Output of a DFT surrogate for materials that may not exist (not first-principles results).

ML-r²SCAN gives orthorhombic Pd6AuAl (Cmcm) an absorption of a small sphere in water (700 to 1350 nm) of 4.3 μm²/μm³. ML-r²SCAN predicts that Rb2LiAsO4 (Cmc21) has a highest longitudinal phonon frequency at gamma of 874 cm-1. ML-r²SCAN predicts that orthorhombic CaLaAg4Si4 (Pna2_1) has a volume of 20 Å³ per atom. ML-r²SCAN+rVV10 shifted to the HSE06 gap gives orthorhombic Cs2Ag3GaTe4 (Ibam) an onset of direct absorption at 10 per μm of 2.6 eV. ML-r²SCAN predicts that orthorhombic ZnInAg4Ir2 (Cmcm) has a resistivity times mean free path of 15 ×10⁻¹⁶ Ω m². ML-r²SCAN+rVV10 shifted to the HSE06 gap gives Na9YTl3Sn5F31 (P-1) a birefringence at long wavelengths of 0.025. ML-r²SCAN predicts that cubic Mg3TiN (Pm-3m) has an interband ε2 (1.5 eV) of 21. ML-r²SCAN predicts that orthorhombic Ho2Pd2In (Cmmm) has a colour CIELAB (L*) of 75. ML-r²SCAN+rVV10 gives CuAu(101) on La2O3(0001) (A-type sesquioxide structure) (remark: this method failed a lab check) a contact angle of 111 degrees. ML-r²SCAN predicts that Zr5Ga2Ge (Pnma) has a cohesive energy of 5.4 eV/atom. ML-r²SCAN predicts that tetragonal BaNd2MgS5 (I4/mcm) has a hole Frohlich coupling of 2.2. ML-r²SCAN shifted to the HSE06 gap gives CaTiF6 (R-3) an efficiency of an ideal solar cell 0.5 μm thick by direct absorption of 0 %. ML-r²SCAN+U gives orthorhombic Cr(Bi2O5)(HBiO3) (Pnma) a largest spin moment within a sphere of 1.4 μB. ML-r²SCAN gives rhombohedral CaAlSn5 (R3m) a resistivity times mean free path along worst axis of 33 ×10⁻¹⁶ Ω m². ML-r²SCAN+U predicts that CoFeO3 (R-3) has a gap slope with pressure of -1 meV/GPa. ML-r²SCAN predicts that tetragonal Mg6InGa (P4/mmm) has a highest phonon frequency of 270 cm-1.